At the ML-DFT-r2SCAN level, amorphous Si44Ta39La14Hf3 oxide (remark: a learned potential made the glass) shows a static k value of 10.9.
At the ML-DFT-r2SCAN level, amorphous Ge90Ni10 oxynitride with 62% N (remark: a learned potential made the glass) shows a static k value of 10.8.
At the ML-DFT-r2SCAN level, a-(La<sub>2</sub>O<sub>3</sub>)<sub>0.43</sub>(Al<sub>2</sub>O<sub>3</sub>)<sub>0.439</sub>(HfO<sub>2</sub>)<sub>0.131</sub> (remark: a learned potential made the glass) shows a static k value of 17.2.
According to ML-DFT-r2SCAN, a-(HfO<sub>2</sub>)<sub>0.55</sub>(MgO)<sub>0.38</sub>(TiO<sub>2</sub>)<sub>0.07</sub> (remark: a learned potential made the glass) has a static k value of 17.1.
According to ML-DFT-r2SCAN, a-(TiO<sub>2</sub>)<sub>0.71</sub>(Al<sub>2</sub>O<sub>3</sub>)<sub>0.29</sub> (remark: a learned potential made the glass) has a static k value of 18.7.
At the ML-DFT-r2SCAN level, amorphous Ni73Ba18Ca9 oxynitride with 16% N (remark: a learned potential made the glass) shows a static k value of 13.6.
At the ML-DFT-r2SCAN level, amorphous Si27As33Te27S13 (remark: a learned potential made the glass) shows a static k value of 11.0.
According to ML-DFT-r2SCAN, a-B<sub>0.71</sub>Mg<sub>0.29</sub>O<sub>0.969</sub>N<sub>0.258</sub> (remark: a learned potential made the glass) has a static k value of 6.03.
According to ML-DFT-r2SCAN, a-Sn<sub>35</sub>Ni<sub>16</sub>H<sub>49</sub> (at.%, density 2.307 g/cm³) (remark: a learned potential made the glass) has a static k value of 18.9.
According to ML-DFT-r2SCAN, a-Si<sub>0.6</sub>Ca<sub>0.4</sub>O<sub>0.464</sub>N<sub>0.757</sub> (remark: a learned potential made the glass) has a static k value of 11.0.
According to ML-DFT-r2SCAN, a-(Al<sub>2</sub>O<sub>3</sub>)<sub>0.29</sub>(MgO)<sub>0.426</sub>(ZrO<sub>2</sub>)<sub>0.284</sub> (remark: a learned potential made the glass) has a static k value of 12.3.
At the ML-DFT-r2SCAN level, a-(Ta<sub>2</sub>O<sub>5</sub>)<sub>0.48</sub>(Y<sub>2</sub>O<sub>3</sub>)<sub>0.27</sub>(Al<sub>2</sub>O<sub>3</sub>)<sub>0.25</sub> (remark: a learned potential made the glass) shows a static k value of 16.3.
According to ML-DFT-r2SCAN, a-Al<sub>0.49</sub>B<sub>0.32</sub>Si<sub>0.19</sub>O<sub>0.7</sub>N<sub>0.597</sub> (remark: a learned potential made the glass) has a static k value of 7.6.
According to ML-DFT-r2SCAN, amorphous Si29C39H21O11 at 1.880 g/cm³ (remark: a learned potential made the glass) has a static k value of 6.03.
According to ML-DFT-r2SCAN, a-(Al<sub>2</sub>O<sub>3</sub>)<sub>0.606</sub>(Ta<sub>2</sub>O<sub>5</sub>)<sub>0.229</sub>(BaO)<sub>0.165</sub> (remark: a learned potential made the glass) has a static k value of 11.2.
At the ML-DFT-r2SCAN level, a-N<sub>46</sub>Si<sub>36</sub>H<sub>18</sub> (density 2.553 g/cm³) (remark: a learned potential made the glass) shows a static k value of 6.92.
According to ML-DFT-r2SCAN, a-La<sub>40</sub>C<sub>28</sub>N<sub>9</sub>H<sub>23</sub> (at.%, density 2.388 g/cm³) (remark: a learned potential made the glass) has a static k value of 18.5.
According to ML-DFT-r2SCAN, amorphous Co61Ca21P18 oxide (remark: a learned potential made the glass) has a static k value of 11.1.
At the ML-DFT-r2SCAN level, amorphous Ge31As40Mg29 (remark: a learned potential made the glass) shows a static k value of 16.9.
At the ML-DFT-r2SCAN level, a-Sb<sub>16</sub>Te<sub>71</sub>Se<sub>13</sub> (at.%) (remark: a learned potential made the glass) shows a static k value of 39.4.
According to ML-DFT-r2SCAN, a-Si<sub>0.5</sub>Al<sub>0.35</sub>Sr<sub>0.15</sub>O<sub>1.117</sub>N<sub>0.372</sub> (remark: a learned potential made the glass) has a static k value of 8.0.
According to ML-DFT-r2SCAN, a-(CaO)<sub>0.712</sub>(SiO<sub>2</sub>)<sub>0.241</sub>(Y<sub>2</sub>O<sub>3</sub>)<sub>0.047</sub> (remark: a learned potential made the glass) has a static k value of 12.1.
According to ML-DFT-r2SCAN, a-Mg<sub>36</sub>N<sub>31</sub>H<sub>33</sub> (at.%, density 2.067 g/cm³) (remark: a learned potential made the glass) has a static k value of 8.6.
At the ML-DFT-r2SCAN level, a-In<sub>2</sub>O<sub>3</sub>–ZnO–Ga<sub>2</sub>O<sub>3</sub> (41.7 mol% In<sub>2</sub>O<sub>3</sub>, 48.5 mol% ZnO, 9.8 mol% Ga<sub>2</sub>O<sub>3</sub>) (remark: a learned potential made the glass) shows a static k value of 14.7.
According to ML-DFT-r2SCAN, a-(HfO<sub>2</sub>)<sub>0.655</sub>(SiO<sub>2</sub>)<sub>0.215</sub>(Sc<sub>2</sub>O<sub>3</sub>)<sub>0.09</sub>(Al<sub>2</sub>O<sub>3</sub>)<sub>0.04</sub> (remark: a learned potential made the glass) has a static k value of 14.8.
At the ML-DFT-r2SCAN level, a-(ZrO<sub>2</sub>)<sub>0.671</sub>(Bi<sub>2</sub>O<sub>3</sub>)<sub>0.198</sub>(TiO<sub>2</sub>)<sub>0.132</sub> (remark: a learned potential made the glass) shows a static k value of 25.5.
At the ML-DFT-r2SCAN level, a-Hf<sub>32</sub>Si<sub>7</sub>Te<sub>21</sub>Se<sub>40</sub> (at.%) (remark: a learned potential made the glass) shows a static k value of 17.4.
At the ML-DFT-r2SCAN level, a-W<sub>4</sub>Se<sub>79</sub>S<sub>17</sub> (at.%) (remark: a learned potential made the glass) shows a static k value of 7.8.
According to ML-DFT-r2SCAN, amorphous Si68Co19Nb13 oxynitride with 19% N (remark: a learned potential made the glass) has a static k value of 7.11.
According to ML-DFT-r2SCAN, a-Y<sub>0.61</sub>Ca<sub>0.39</sub>O<sub>0.599</sub>N<sub>0.471</sub> (remark: a learned potential made the glass) has a static k value of 19.1.
At the ML-DFT-r2SCAN level, a-Si<sub>0.57</sub>B<sub>0.23</sub>Y<sub>0.2</sub>O<sub>0.749</sub>N<sub>0.691</sub> (remark: a learned potential made the glass) shows a static k value of 8.9.
At the ML-DFT-r2SCAN level, a-(GeO<sub>2</sub>)<sub>0.385</sub>(SiO<sub>2</sub>)<sub>0.373</sub>(B<sub>2</sub>O<sub>3</sub>)<sub>0.124</sub>(P<sub>2</sub>O<sub>5</sub>)<sub>0.118</sub> (remark: a learned potential made the glass) shows a static k value of 4.68.